Output of a DFT surrogate (not simulated directly)

crystal; theory; remark; electron barrier [eV]
Al (100)/La2Zr2O7 (110) Schottky contact; ML-r2SCAN+rVV10 with HSE06 band edges; this method failed a lab check; 1.4
NiS (11-20)/TeO3 (11-20) Schottky contact, fit 2; ML-r2SCAN+rVV10 with HSE06 band edges; this method failed a lab check; -0.1